A fitted model's guesses for known or invented materials (not simulated directly)

When cubic Cs4PaU3S12 (Im-3m) is calculated with ML-r2SCAN+rVV10, the mean electron effective mass is 5.4 electron masses.
We ran ML-r2SCAN meta-GGA on tetragonal Ba2Mg13Ga5Ru (P4/nmm) and found that its bulk modulus is 43.3 GPa.
We ran ML-r2SCAN+rVV10 on monolayer MoS2 on Rh(110) and found that its unrelaxed work of separation is 1.90 J/m².
We ran ML-r2SCAN+rVV10 on monoclinic Na2UTe2O10 (C2/m) and found that its predicted band gap is 2.41 eV.
When PrPt2(111) (Fd-3m)/K2S3(010) (Cmc2_1) is calculated with ML-r2SCAN+rVV10 (remark: this method failed a lab check), the work of separation is 2.63 J/m².
When amorphous Al-W-Hf-Te-O (cation ratio Al:W:Hf:Te = 71:16:8:5) is calculated with ML-r2SCAN with HSE06's shift (remark: a learned potential made the glass; this method failed a lab check), the predicted Tauc gap is 4.29 eV.
We ran ML-r2SCAN and HSE06 on BaVO4 (P21/c) and found that its static dielectric constant is 10.7.
We ran ML-r2SCAN meta-GGA on an orthorhombic Ba12Ru3O17(211) slab (Immm) and found that its surface energy is 0.77 J/m².
We ran ML-r2SCAN meta-GGA on hexagonal Ti6BAs2 (P-62m) and found that its formation energy is -0.86 eV per atom.
We ran ML-r2SCAN meta-GGA on a RuGa/GaAs(001) Schottky junction and found that its interface energy is 0.91 J/m².
When triclinic GaScF6 (P-1) is calculated with ML-r2SCAN+U, the mean electron effective mass is 3.7 electron masses.
We ran ML-r2SCAN meta-GGA on orthorhombic ScPtIn2 (Cmcm) and found that its shear modulus is 40.5 GPa.
We ran ML-r2SCAN meta-GGA on rhombohedral Pt3Zn3Ga (R-3m) and found that its formation energy is -0.55 eV per atom.
We ran ML-r2SCAN+rVV10 on AgInP2Se6 in bilayer form (remark: this method failed a lab check) and found that its work of separation is 0.266 J/m².
When 1L MoSi2N4 in contact with Co(10-10) is calculated with ML-r2SCAN+rVV10, the unrelaxed work of separation is 0.55 J/m².
We ran ML-HSE06+SOC on Si0.125Ga0.75Sn0.125/Ge on Ge(110) (remark: this method failed a lab check) and found that its hole barrier from the first layer into the second is 0.01 eV.